# ML estimates for known or invented materials

lanthanum oxybromide [P4/nmm] by ML-r2SCAN, quasi-harmonic to first order → direction-averaged linear expansion coefficient α_L(300 K) computed with the r2SCAN functional 16.4 ppm/K
Mg2Si2As3P [C2] by ML-r2SCAN+rVV10, quasi-harmonic to first order → direction-averaged linear expansion coefficient α_L(300 K) computed with the r2SCAN functional 4.3 ppm/K
VMo2CoP4 [P-3m1] by ML-r2SCAN, quasi-harmonic to first order → direction-averaged linear expansion coefficient α_L(300 K) computed with the r2SCAN functional 7.3 ppm/K
Sc2Ta3GaTc3 [I4/mmm] by ML-r2SCAN, quasi-harmonic to first order → direction-averaged linear expansion coefficient α_L(300 K) computed with the r2SCAN functional 6.8 ppm/K
LuNb2AlO8 [C2/c] by ML-r2SCAN → average linear thermal expansion coefficient at 300 K 6.9 ppm/K
CaRu2As2 [I4/mmm] by ML-r2SCAN → average linear thermal expansion coefficient at 300 K 10.2 ppm/K
NiNbRuSi [F-43m] by ML-r2SCAN, quasi-harmonic to first order → direction-averaged linear expansion coefficient α_L(300 K) computed with the r2SCAN functional 9.3 ppm/K
LaMg2 [Fd-3m] by ML-r2SCAN, quasi-harmonic to first order → direction-averaged linear expansion coefficient α_L(300 K) computed with the r2SCAN functional 15.5 ppm/K
Co20Ga3B6 [P3m1] by ML-r2SCAN → average linear thermal expansion coefficient at 300 K 12.4 ppm/K
In2Sn3Ge3Sb2 [F-43m] by ML-r2SCAN, quasi-harmonic to first order → direction-averaged linear expansion coefficient α_L(300 K) computed with the r2SCAN functional 6.5 ppm/K
Ca2Pb7O16 [R-3] by ML-r2SCAN, quasi-harmonic to first order → direction-averaged linear expansion coefficient α_L(300 K) computed with the r2SCAN functional 7.9 ppm/K
Li2SiOS2 [Cmc21] by ML-r2SCAN → average linear thermal expansion coefficient at 300 K 15.0 ppm/K
ordered HgSe0.25S0.75 [Pm] by ML-r2SCAN+rVV10 → average linear thermal expansion coefficient at 300 K 5.8 ppm/K
Hf4Al2Ga3B5Ru6 [Pmmn] by ML-r2SCAN → average linear thermal expansion coefficient at 300 K 7.1 ppm/K
AlNbO3 [P2] by ML-r2SCAN → average linear thermal expansion coefficient at 300 K 3.7 ppm/K
AlSb [Pnma] by ML-r2SCAN → average linear thermal expansion coefficient at 300 K 6.9 ppm/K
Zr6CP2 [C2/m] by ML-r2SCAN → average linear thermal expansion coefficient at 300 K 6.9 ppm/K
Ba2Sr4Hf21O48 [Pc] by ML-r2SCAN, quasi-harmonic to first order → direction-averaged linear expansion coefficient α_L(300 K) computed with the r2SCAN functional 6.9 ppm/K
La5Ge3 [I4/mcm] by ML-r2SCAN → average linear thermal expansion coefficient at 300 K 12.7 ppm/K
Ni8WO4(SO4)7 [Cmm2] by ML-r2SCAN, quasi-harmonic to first order → direction-averaged linear expansion coefficient α_L(300 K) computed with the r2SCAN functional 11.1 ppm/K
BiWO4 [P2/c] by ML-r2SCAN+U → average linear thermal expansion coefficient at 300 K 6.7 ppm/K
Cu2Al [P-62m] by ML-r2SCAN → average linear thermal expansion coefficient at 300 K 16.8 ppm/K
Cs2Na2B10O17 [C2/c] by ML-r2SCAN+rVV10, quasi-harmonic to first order → direction-averaged linear expansion coefficient α_L(300 K) computed with the r2SCAN functional 12.3 ppm/K
SrZn3Al2 [P6/mmm] by ML-r2SCAN, quasi-harmonic to first order → direction-averaged linear expansion coefficient α_L(300 K) computed with the r2SCAN functional 19.9 ppm/K
YTiGe4 [Pbam] by ML-r2SCAN → average linear thermal expansion coefficient at 300 K 12.7 ppm/K
Mg3MoN4 [Pmn21] by ML-r2SCAN → average linear thermal expansion coefficient at 300 K 5.6 ppm/K
CsMg4AsP2 [P4/mmm] by ML-r2SCAN+rVV10, quasi-harmonic to first order → direction-averaged linear expansion coefficient α_L(300 K) computed with the r2SCAN functional 15.4 ppm/K
ordered In0.25Ga0.75P [P-43m] by ML-r2SCAN+rVV10 → average linear thermal expansion coefficient at 300 K 5.1 ppm/K
ordered MgTe0.25Se0.75 [Pbam] by ML-r2SCAN+rVV10 → average linear thermal expansion coefficient at 300 K 9.2 ppm/K
Li9Co2Ni4IrPt8 [C2/m] by ML-r2SCAN → average linear thermal expansion coefficient at 300 K 14.4 ppm/K
TaB [Cmcm] by ML-r2SCAN → average linear thermal expansion coefficient at 300 K 4.8 ppm/K
Rh2Al8Ge [C2/m] by ML-r2SCAN → average linear thermal expansion coefficient at 300 K 11.6 ppm/K